All results below come from a machine-learned surrogate that estimates what the named method would give; none is a calculation or measurement. Some random noise has been added.

Next is an interface holding a sheet density of 1.3e15 Cl atoms per cm² between Sb(0001) and B-ended aluminium diboride-type ScB₂(112̄1) (remark: this method has passed no lab check, and failed one on pairs that react), where ML-estimated r²SCAN+rVV10 puts the work of separation (relaxed, with the impurity staying on whichever surface gives the lower energy) at about 0.86 J m-2.
The ML-estimated DFT-HSE06 complex binding energy for neutral defects (energy cost of separating the pair) for a vacant copper site complexed with a nitrogen interstitial in cuprite Cu2O is 1.05 eV.
Note that the ML-estimated DFT-HSE06 binding energy (positive if they attract) (between neutral defects) for the Te_Ge–Taᵢ pair in α-Ge is 0.9 eV.
Estimated energy of segregation (dopant at the optimal interface site minus dopant in the semiconductor) for an interface between amorphous La₀.₈Si₀.₂O₁.₆ and Si(100) containing one Cl atom in an interstitial position (remark: an idealized interface; a learned potential made the glass) (ML-estimated DFT-r2SCAN): about -5.1 eV.
Turning to VSi-ended A15-type V₃Si(001) coated with NiAl(110), with B at 13.0 atoms per nm² at the boundary (remark: not checked against measurements), the ML-estimated DFT-r2SCAN work of separation amounts to 2.6 J m-2.
If you need the separation energy per unit area (after relaxation, impurity kept on the side that minimizes the energy) for the Li(110)/wurtzite-type AlN(112̄0) interface with a sheet density of 3.7e14 H atoms per cm² (remark: not checked against measurements), ML-estimated DFT-r2SCAN gives 1.70 J m-2.
Using ML-estimated DFT-r2SCAN, we find that the relaxed work of separation (impurity left on the energetically preferred surface) for Bi(0001) deposited over a sheet density of 8.8e14 F atoms per cm² on ζ-Fe2N-type Mo₂C(111) (remark: not checked against measurements) is 0.03 J m-2.
Property: defect-pair binding energy (all species neutral, positive for attraction); system: Si occupying one Se site as a nearest neighbour of the Sb_Mo substitutional defect in 1L MoSe₂; ML-estimated DFT-HSE06 value: 1.01 eV.
In this work, the interfacial work of separation (both surfaces relaxed, impurity retained by the one that binds it more strongly) for Os(0001) bonded to B-ended aluminium diboride-type TiB₂(0001) with O at a coverage of 2/3 ML in between (remark: this method has passed no lab check, and failed one on pairs that react) at the ML-estimated r²SCAN+rVV10 level is 1.2 J m-2.
Estimated work of separation (relaxed, with the impurity staying on whichever surface gives the lower energy) for Ta(110) bonded to rock salt-type HfC(001) with 1.3e15 C atoms per square centimetre in between (remark: not checked against measurements) (ML-estimated DFT-r2SCAN): 2.1 J m-2.
